Surrogate-model predictions

Calculations on cubic LiBr(100) covered by tetragonal Pd4Se(001) with ML-r2SCAN+rVV10 (remark: this method failed a lab check: work of separation) yield a work of separation of 0.84 J/m².
Calculations on orthorhombic GeS(001) covered by FeB-type ZrGe(010) with ML-r2SCAN+rVV10 (remark: this method failed a lab check: work of separation) yield a work of separation of 1.15 J/m².
Calculations on P21/c As2Se3(010) on P4/nmm PbBrF(001) with ML-r2SCAN+rVV10 yield a work of separation of 0.24 J/m².
With ML-r2SCAN+rVV10, we obtain for trigonal La2O2S(0001) covered by orthorhombic Ag3Sn(100) (remark: this method failed a lab check: work of separation) a work of separation of 0.6 J/m².
With ML-r2SCAN+rVV10, we obtain for Fm-3m Pt(110) on Pm-3m BaSnO3(110) (remark: this method failed a lab check: work of separation) a work of separation of 1.92 J/m².
Calculations on cubic InAs(110) covered by α-Pa(101) with ML-r2SCAN+rVV10 (remark: this method failed a lab check: work of separation) yield a work of separation of 2.18 J/m².
With ML-r2SCAN+rVV10, we obtain for trigonal PtS2(0001) covered by β′-NbRu(101) (remark: this method failed a lab check: work of separation) a work of separation of 2.33 J/m².
With ML-r2SCAN+rVV10, we obtain for hexagonal Mg(0001) covered by cubic YIr2(100) a work of separation of 2.81 J/m².